Surrogate-model predictions

| Compound | Space group | System | Method | Result |
|---|---|---|---|---|
| β-Ga2O3 | - | C on O's site next to Mo on Ga's site | surrogate HSE06 | binding energy of the complex formed via C_O(-1) + Mo_Ga(0) → C_O–Mo_Ga(-1) 1.1 eV |
| zinc-blende InP | - | B on the In site paired with a vacant P site | ML-HSE06 | Fermi-level-dependent binding energy at mid-gap 0.3 eV |
| monoclinic HfO2 | P21/c | complex of arsenic replacing an oxygen atom and a V_O vacancy | estimated HSE06 | binding energy (positive if they attract) (As_O(+5) + v_O(+2) → As_O–v_O(+7)) -1.22 eV |
| α-quartz SiO2 | - | carbon substituting for silicon paired with substitutional gallium on the oxygen sublattice | estimated HSE06 | complex binding energy, C_Si(0) + Ga_O(+1) → C_Si–Ga_O(+1) 3.22 eV |
| wurtzite GaN | - | Be at a Ga site paired with a Lu_Ga substitution | ML-HSE06 | pair binding energy (Be_Ga(0) + Lu_Ga(0) → Be_Ga–Lu_Ga(0)) 0.31 eV |
| SiGe, ordered as zinc blende (the real alloy is random) | - | H on Ge's site next to a vacancy of Ge | ML-estimated HSE06 | defect-pair binding energy for H_Ge(-1) + v_Ge(-1) → H_Ge–v_Ge(-2) 0.49 eV |
| zinc-blende GaAs | - | nearest-neighbor pair of a Ga_As substitution and C substituting for Ga | ML-HSE06 | binding energy (positive if they attract) (C_Ga(+1) + Ga_As(-1) → C_Ga–Ga_As(0)) 1.42 eV |
| cubic BN | - | Ba_B-Na_i complex | surrogate HSE06 | binding energy (Fermi level at mid-gap) 1.5 eV |
| diamond (C) | - | extra Co atom between lattice sites as a nearest neighbour of the C_i defect | estimated HSE06 | pair binding energy at total charge 0 3.86 eV |
| 4H-SiC | P63mc | nearest-neighbor pair of a Li_i interstitial and selenium substituting for silicon | ML-predicted HSE06 | energy gain upon Se_Si(0) + Li_i(+1) → Se_Si–Li_i(+1) 0.78 eV |
| Si-I | - | Cr_i-Si_i pair | estimated HSE06 | binding energy (positive if they attract) (between neutral defects) 2.28 eV |
| α-Al2O3 | - | P on the Al site next to a Ti atom occupying an Al site | ML-HSE06 | binding energy (positive if they attract) (P_Al(-4) + Ti_Al(-1) → P_Al–Ti_Al(-5)) -0.04 eV |